Within ML-r2SCAN, Y3Co2Ga4 (C2/m, no. 12) is found to have a plasma frequency of 2.07 eV.

Within ML-r2SCAN+rVV10, CaCdBiCl (R-3m, no. 166) is found to have an electron effective mass of 0.157 mₑ.

Cu vacancy hopping in Cu3Co (Pmmn, no. 59) (path: the easiest) was studied in ML-r2SCAN on a learned potential's paths, where its activation barrier for hopping equals 0.72 eV.

MgPd2PtB (P-31m, no. 162) was studied in ML-r2SCAN, where its shear modulus equals 36.9 GPa.

MoNiBi4 (P2_12_12, no. 18) was studied in ML-r2SCAN+rVV10, where its plasma frequency equals 2.56 eV.

Pnnm CrB4(100) on P4/nmm Bi2OS2(001) was studied in ML-r2SCAN+rVV10 (remark: this method failed a lab check), where its W_sep equals 2.58 J/m2.

H_i in Ba2CaAl2P4 (C2/m, no. 12) (in the growth that favours it most) was studied in ML-r2SCAN+rVV10 with HSE06 band edges (remark: further charges may be stable), where its formation energy for EF in the middle of the band gap equals 0.84 eV.

SrSc2Pt3 (P4/mmm, no. 123) was studied in ML-r2SCAN, where its shear modulus equals 37.3 GPa.